Machine-learning estimates for real and hypothetical materials (not simulated directly).

- Fd-3m Si(100) on Pnma LaYO3(100): ML-r2SCAN+rVV10 with HSE06 band edges VBO (film − the substrate) 3.52 eV
- Fm-3m strontium sulfide (100)/F-43m ScPdSb(100) heterojunction: ML-r2SCAN+rVV10 with HSE06 band edges VBO (film − the substrate) -3.03 eV
- I4_1/amd hafnium silicate (100)/P2_13 zirconium oxysulfide (110) heterojunction: ML-r2SCAN+rVV10 with HSE06 band edges VBO (film − the substrate) -2.23 eV
- R-3m CuRhO2(01-12)/F-43m zinc selenide (110) heterojunction: ML-r2SCAN+rVV10 with HSE06 band edges VBO (film − the substrate) 0.08 eV
- Fd-3m germanium(100)/Fm-3m calcium telluride (100) heterojunction: ML-r2SCAN+rVV10 with HSE06 band edges VBO (film − the substrate) 1.21 eV
- P-3m1 samarium oxysulfide (01-11)/P4/nmm calcium hydride chloride (001) heterojunction: ML-r2SCAN+rVV10 with HSE06 band edges (remark: 4f levels left out) VBO (film − the substrate) 0.91 eV
- F-43m ScNiSb(110)/I-42d copper indium sulfide (110) heterojunction: ML-r2SCAN+rVV10 with HSE06 band edges VBO (film − the substrate) 0.91 eV
- Fm-3m ceria(111)/Pnma dicalcium germanide (001) heterojunction: ML-r2SCAN+rVV10 with HSE06 band edges VBO (film − the substrate) -2.84 eV
- P2_1/c arsenic triselenide (010)/F-43m beryllium sulfide (111)B heterojunction, coincidence cell 2: ML-r2SCAN+rVV10 with HSE06 band edges VBO (film − the substrate) 0.13 eV
- Pbca palladium diselenide (001)/Pm-3m strontium titanate (110) heterojunction: ML-r2SCAN+rVV10 with HSE06 band edges VBO (film − the substrate) 2.01 eV
- R-3m GST124(0001)/Fm-3m lithium oxide (111) heterojunction: ML-r2SCAN+rVV10 with HSE06 band edges VBO (film − the substrate) 0.90 eV
- Pnma lead chloride (001)/P6_3mc cadmium selenide (11-20) heterojunction: ML-r2SCAN+rVV10 with HSE06 band edges VBO (film − the substrate) -1.59 eV
- P-3m1 La2O3(01-11) on Pnma Sb2Se3(100): ML-r2SCAN+rVV10 with HSE06 band edges VBO (film − the substrate) -1.39 eV
- R-3m RbHoS2(10-14) on Fm-3m BaF2(111): ML-r2SCAN+rVV10 with HSE06 band edges (remark: 4f levels left out) VBO (film − the substrate) 4.52 eV
- P-3m1 BaMg2Bi2(0001)/P4_2/mnm iron(II) fluoride (100) heterojunction: ML-r2SCAN+rVV10 with HSE06 band edges VBO (film − the substrate) 2.06 eV
- Fm-3m magnesium oxide (100)/P4/nmm barium hydride bromide (001) heterojunction: ML-r2SCAN+rVV10 with HSE06 band edges VBO (film − the substrate) 0.34 eV
- P2_1/c lanthanum vanadate (010)/F-43m zinc sulfide (110) heterojunction: ML-r2SCAN+rVV10 with HSE06 band edges VBO (film − the substrate) -2.48 eV
- P6_3/m silicon nitride (10-10)/I-42d silver aluminum telluride (101) heterojunction: ML-r2SCAN+rVV10 with HSE06 band edges VBO (film − the substrate) -1.62 eV
- R-3 calcium hexafluoroplatinate (01-12)/Pnma sodium zinc fluoride (010) heterojunction: ML-r2SCAN+rVV10 with HSE06 band edges VBO (film − the substrate) 0.17 eV
- F-43m TbNiSb(110)/I4/mmm Ba4As2O(001) heterojunction: ML-r2SCAN+rVV10 with HSE06 band edges (remark: 4f levels left out) VBO (film − the substrate) 0.85 eV
- P-4m2 AlInAs2(100) [zincblende (110)]/R-3m Bi2GeTe4(0001) heterojunction: ML-r2SCAN+rVV10 with HSE06 band edges VBO (film − the substrate) 0.14 eV
- P4/nmm PrSF(001)/Fm-3m lead telluride (100) heterojunction: ML-r2SCAN+rVV10 with HSE06 band edges (remark: 4f levels left out) VBO (film − the substrate) -1.95 eV
- Fm-3m CaF2(111) on Pm-3m SrTiO3(100): ML-r2SCAN+rVV10 with HSE06 band edges VBO (film − the substrate) -2.95 eV
- P6_3/mmc molybdenum disulfide (0001)/Cmcm yttrium borate (100) heterojunction: ML-r2SCAN+rVV10 with HSE06 band edges VBO (film − the substrate) 1.32 eV
- F-43m cadmium sulfide (111)A/P6_3/mmc molybdenum diselenide (0001) heterojunction: ML-r2SCAN+rVV10 with HSE06 band edges VBO (film − the substrate) -0.23 eV
- P2_1/c lanthanum oxyorthosilicate (100)/P4/nmm tin monoxide (001) heterojunction: ML-r2SCAN+rVV10 with HSE06 band edges VBO (film − the substrate) -2.27 eV
- Fm-3m potassium chloride (100)/R-3c tellurium trioxide (01-12) heterojunction, coincidence cell 2: ML-r2SCAN+rVV10 with HSE06 band edges VBO (film − the substrate) 2.10 eV
- I-42d copper indium diselenide (101)/F-43m gallium arsenide (111)B heterojunction, coincidence cell 2: ML-r2SCAN+rVV10 with HSE06 band edges VBO (film − the substrate) -0.43 eV
- Fm-3m lanthanum nitride (100)/Pnma calcium orthogermanate (010) heterojunction: ML-r2SCAN+rVV10 with HSE06 band edges VBO (film − the substrate) 3.57 eV
- R-3m MgCN2(01-12) on I4mm Pb2ZrTiO6(100) [perovskite (110)]: ML-r2SCAN+rVV10 with HSE06 band edges VBO (film − the substrate) 0.14 eV
- P-3m1 Ag2BaS2(0001)/P-3m1 CaZn2As2(0001) heterojunction: ML-r2SCAN+rVV10 with HSE06 band edges VBO (film − the substrate) -1.21 eV
- Fm-3m rubidium oxide (110)/P-3m1 GST(0001) heterojunction: ML-r2SCAN+rVV10 with HSE06 band edges VBO (film − the substrate) -0.28 eV